Predictions of a model fitted to DFT for known or invented materials (not simulated directly):

- Ta5B6/4H-SiC(0001) metal-semiconductor junction: ML-r²SCAN with HSE06 band edges (remark: this method failed a lab check) electron barrier 1.1 eV
- ScGe/CdTe(001) metal-semiconductor junction: ML-r²SCAN with HSE06 band edges (remark: this method failed a lab check) electron barrier 0.3 eV
- Sn4As3/diamond(001) metal-semiconductor junction: ML-r²SCAN with HSE06 band edges (remark: this method failed a lab check) electron barrier 4.5 eV
- LaGa2/Si(001) metal-semiconductor junction, with Ir segregation: ML-r²SCAN with HSE06 band edges (remark: this method failed a lab check) electron barrier 0.3 eV
- ScNi2/Si(001) metal-semiconductor junction, with Ir segregation: ML-r²SCAN with HSE06 band edges (remark: this method failed a lab check) electron barrier 0.4 eV
- MgRh/Si(001) metal-semiconductor junction: ML-r²SCAN with HSE06 band edges (remark: this method failed a lab check) electron barrier 0.5 eV
- Ti2AlN/diamond(111) metal-semiconductor junction: ML-r²SCAN with HSE06 band edges (remark: this method failed a lab check) electron barrier 4.2 eV
- Nb3Rh/ZnO(10-10) metal-semiconductor junction: ML-r²SCAN with HSE06 band edges (remark: this method failed a lab check) electron barrier -0.1 eV
- Ru/ZnO(000-1) metal-semiconductor junction: ML-r²SCAN with HSE06 band edges (remark: this method failed a lab check) electron barrier 0.1 eV
- V2Ga5/diamond(001) metal-semiconductor junction: ML-r²SCAN with HSE06 band edges (remark: this method failed a lab check) electron barrier 4.2 eV
- ScZn12/6H-SiC(0001) metal-semiconductor junction: ML-r²SCAN with HSE06 band edges (remark: this method failed a lab check) electron barrier 1.2 eV
- TaSn2/6H-SiC(0001) metal-semiconductor junction: ML-r²SCAN with HSE06 band edges (remark: this method failed a lab check) electron barrier 0.7 eV
- V3Ir/CdTe(001) metal-semiconductor junction: ML-r²SCAN with HSE06 band edges (remark: this method failed a lab check) electron barrier 0.5 eV
- YIn3/Si(110) metal-semiconductor junction: ML-r²SCAN with HSE06 band edges (remark: this method failed a lab check) electron barrier 0.5 eV
- Hf5Si3 on GaN(000-1): ML-r²SCAN with HSE06 band edges (remark: this method failed a lab check) electron barrier 0.7 eV
- La5Si3/diamond(110) metal-semiconductor junction: ML-r²SCAN with HSE06 band edges (remark: this method failed a lab check) electron barrier 4.1 eV
- PdSi on 4H-SiC(0001): ML-r²SCAN with HSE06 band edges (remark: this method failed a lab check) electron barrier 1.7 eV
- WB2/Si(111) metal-semiconductor junction: ML-r²SCAN with HSE06 band edges (remark: this method failed a lab check) electron barrier 0.6 eV
- ZrIr2/AlSb(001) metal-semiconductor junction: ML-r²SCAN with HSE06 band edges (remark: this method failed a lab check) electron barrier 0.9 eV
- Re on Si(110): ML-r²SCAN with HSE06 band edges (remark: this method failed a lab check) electron barrier 0.5 eV
- YPd3/diamond(111) metal-semiconductor junction: ML-r²SCAN with HSE06 band edges (remark: this method failed a lab check) electron barrier 4.1 eV
- Zr2Ni/ZnO(0001) metal-semiconductor junction: ML-r²SCAN with HSE06 band edges (remark: this method failed a lab check) electron barrier -0.3 eV
- Rh2Si/GaN(000-1) metal-semiconductor junction: ML-r²SCAN with HSE06 band edges (remark: this method failed a lab check) electron barrier 1.1 eV
- ZrOs2/In2AsP(001) metal-semiconductor junction: ML-r²SCAN with HSE06 band edges (remark: this method failed a lab check) electron barrier -0.1 eV